Approximate values: calculated results with some random noise added.

Q: What is the approximate r2SCAN energy at the top of the highest solute-atom jump for vacancy-assisted diffusion of substitutional chlorine on sulfur sites in bulk 2H-WS$_{2}$ (P6$_{3}$/mmc, singly positive) (remark: At the highest saddle the closed shell isn't the lowest electronic state)? A: 2.85 eV.
Applied to interstitial nitrogen paired with substitutional sulfur in Si-I, approximate HSE06 gives the E$_{b}$ (positive means attraction) for neutral defects as about 2.2 eV.
Modelling vacancy-assisted diffusion of substitutional aluminum on platinum sites in fcc Pt (Fm-3m) with approximate r2SCAN, one finds that the E$_{bind}$ of the vacancy-impurity complex (attractive if > 0) is about 0.0 eV.
For an oxygen self-interstitial paired with an oxygen self-interstitial in β-Ga$_{2}$O$_{3}$ (C2/m) (remark: O_i–O_i(-4) may not be converged), the metastable (-3/-4) defect level above the top of the valence band expected from approximate r2SCAN is about 2.39 eV.
[approximate PBE0] The E$_{b}$ (positive means attraction) for ($\mathrm{Be_{Ga}}$-$\mathrm{Ge_{Ga}}$) (q = +1) formed from $\mathrm{Be_{Ga}}$ (q = 0) + $\mathrm{Ge_{Ga}}$ (q = +1) for germanium incorporated on the gallium sublattice paired with beryllium incorporated on the gallium sublattice in monoclinic Ga$_{2}$O$_{3}$ is about 0.44 eV.
As for rhombohedral MoS$_{2}$(0001) on a La$_{2}$Si$_{2}$O$_{7}$(011) substrate, the valence band lineup (MoS$_{2}$ measured from La$_{2}$Si$_{2}$O$_{7}$) with approximate r2SCAN+rVV10 with HSE06 band edges comes out at 0.25 eV.
Note on yttrium incorporated on the zirconium sublattice paired with carbon incorporated on the oxygen sublattice in ordered Hf$_{0.5}$Zr$_{0.5}$O$_{2}$ (Pc, an ordered alloy): E$_{b}$ (positive means attraction) for ($\mathrm{C_{O}}$-$\mathrm{Y_{Zr}}$) (q = +2) formed from $\mathrm{C_{O}}$ (q = +3) + $\mathrm{Y_{Zr}}$ (q = -1) with approximate r2SCAN is about 0.47 eV.
Next is a vertical PtSeS/PdSe$_{2}$ heterostructure of monolayers (remark: this method failed a lab check: barrier for holes), where approximate r2SCAN+rVV10 with HSE06 band edges puts the valence band lineup (PdSe$_{2}$ measured from PtSeS) at about 0.58 eV.
Here the valence band lineup (β-Ga$_{2}$O$_{3}$ measured from β-AlIn$_{0.25}$Ga$_{0.75}$O$_{3}$) for the β-Ga$_{2}$O$_{3}$/β-AlIn$_{0.25}$Ga$_{0.75}$O$_{3}$ heterojunction on β-AlIn$_{0.25}$Ga$_{0.75}$O$_{3}$(−201) (remark: this method failed a lab check: barrier for holes) is given by approximate dielectric-dependent hybrid+SOC as -0.07 eV.
For the (+2/+1) defect level above the top of the valence band for a nitrogen self-interstitial paired with interstitial hydrogen in wurtzite AlN, the approximate HSE06 value is about 0.25 eV.
Result for interstitial hydrogen paired with silver incorporated on the zinc sublattice in B4 ZnO, approximate r2SCAN level, (+1/0) defect level above the top of the valence band: about 0.33 eV.
For Mo Σ9(221) GB + V_Mo (loose site), the approximate r2SCAN (Ansatz, on a learned potential's structure, mesh ang: 32) mean segregation energy ΔE$_{seg}$ per point defect is -0.84 eV.
Checked the approximate HSE06 E$_{b}$ (positive means attraction) for ($\mathrm{Li_{Ga}}$-$\mathrm{Zn_{Ga}}$) (q = -1) formed from $\mathrm{Li_{Ga}}$ (q = 0) + $\mathrm{Zn_{Ga}}$ (q = -1) for zinc incorporated on the gallium sublattice paired with lithium incorporated on the gallium sublattice in beta-Ga$_{2}$O$_{3}$ and got 0.04 eV.
Density functional theory with approximate r2SCAN+rVV10 with HSE06 band edges puts the conduction band lineup (ZrNI measured from Bi$_{2}$Te$_{2}$Se) for ZrNI on Bi2Te2Se at 0.73 eV.
For a vertical ScOBr/PtSTe heterostructure of monolayers, approximate r2SCAN+rVV10 with HSE06 band edges gives the conduction band lineup (ScOBr measured from PtSTe) as about 0.6 eV.
